## stack of two MgMoTeO6 monolayers
ML-r2SCAN+rVV10 results
remark: this method failed a lab check
interfacial work of separation: 0.51 J/m2

## Na3TaF8 (space group C2/c), Na and F on each other's sites, charge: 0
ML-r2SCAN results
ΔE for site exchange of a nearby atom pair: 2.9 eV

## I-42d CuAlTe2 (001) covered by P6_3/mcm Ti5Si3 (0001)
ML-r2SCAN+rVV10 results
remark: this method failed a lab check
separation work: 2.2 J/m2

## Ta5W (space group C2/m)
ML-r2SCAN results
E_f: 0.0 eV/atom

## amorphous 52.7Al2O3·47.3GeO2
ML-r2SCAN+rVV10 results
remark: a learned potential made the glass
formation energy E_f: -2.7 eV/atom

## ThNbO4 (010) (space group Cmc2_1)
ML-r2SCAN results
ionization potential: 4.2 eV

## BaLa3Zn12Mo2 (space group P4/mmm)
ML-r2SCAN results
modulus of rigidity: 29 GPa

## Rh7Ga3 (space group C2/m), (311) surface
ML-r2SCAN results
E_surf: 1.8 J/m2

## film of largely disordered IrSc on amorphous ZrO2, interfacial oxygen 4.5 nm⁻²
ML-r2SCAN results
remark: a learned potential made the glass; this method failed a lab check
effective work function of the metal on the dielectric: 3.7 eV

## Sr2NiNbO6 (space group C2/m)
ML-r2SCAN results
bare plasma frequency ω_pl: 1.9 eV

## BiIn2RhO8 (space group I4/mmm)
ML-r2SCAN results
valence-band hole effective mass: 3.1 m0

## Sr4BS3 (space group Cmmm)
ML-HSE06 results
predicted VBM–CBM gap: 0.0 eV

## LaAlSn (space group I4_1md), Al–Sn antisite pair, charge: 0
ML-r2SCAN results
ΔE for site exchange of a nearby atom pair: 0.3 eV

## SiSnIr2Pd2 (space group C2/m)
ML-r2SCAN results
bare plasma frequency ω_pl: 4.2 eV

## TiSn7O16 (space group R-3), substitutional La on the Sn site
ML-HSE06 results
remark: further charges may be stable
(0/-) CTL above the VBM: 0.7 eV

## film of Pm-3n W (111) on P-3m1 Nd2O2S (0001)
ML-r2SCAN+rVV10 with HSE06 band edges results
remark: this method failed a lab check; 4f levels left out
Φ_Bn: 1.0 eV

## Si1−xGex (x = 0.875)/InP heterostructure, strained to In0.125Ga0.875As (001)
ML-HSE06+SOC results
remark: this method failed a lab check
valence band lineup (first layer measured from the second layer): 0.8 eV

## Ba6RhAu2 (110) (space group I4_1md)
ML-r2SCAN results
vacuum work function: 2.3 eV

## Cd3Se2Te (space group Cc), interstitial Te
ML-r2SCAN+rVV10 with HSE06 band edges results
remark: further charges may be stable
(+/0) CTL above the VBM: 0.4 eV

## C2/c Lu2SiO5 (10-1)/F-43m ZnS (110)
ML-r2SCAN+rVV10 with HSE06 band edges results
valence band lineup (film measured from the substrate): -1.9 eV

## Hg3In2Se6 (space group C2)
ML-r2SCAN+rVV10 results
average lattice thermal conductivity κ_L at 300 K without isotope scattering (Boltzmann transport equation, r2SCAN): 0.5 W/mK

## CsKPdF6 (space group I-4m2)
ML-HSE06 results
predicted VBM–CBM gap: 4.3 eV

## MgCu5 (111) (space group F-43m)
ML-r2SCAN results
E_surf: 1.5 J/m2

## LiMg2InTe4 (space group I-42m)
ML-r2SCAN results
electronic contribution to the dielectric constant from r2SCAN: 5.7

## TiNb2B4 (114) (space group Immm)
ML-r2SCAN results
vacuum work function: 4.0 eV

## Cs4SBr2 (space group I41/amd)
ML-r2SCAN+rVV10 results
conduction-band effective mass: 0.4 m0

## Li3WO3F3 (space group R3)
ML-r2SCAN results
conduction-band effective mass: 5 m0

## K6Rb10Na4Hg5Sb10 (space group R-3m)
ML-r2SCAN+rVV10 results
valence-band hole effective mass: 1.9 m0

## amorphous Si0.86Al0.14O1.197N0.489
ML-r2SCAN results
remark: a learned potential made the glass
predicted band gap (tail states included): 3.9 eV

## Cs5GeO3(NH)(NH2) (space group P1)
ML-r2SCAN results
predicted VBM–CBM gap: 2.3 eV

## C8H10Cl2O4Ca2 (space group P2_1/c)
ML-HSE06 results
predicted VBM–CBM gap: 5.8 eV

## PdPtAg (0001) (space group P-3m1)
ML-RPBE results
ΔE_S (RPBE): -0.5 eV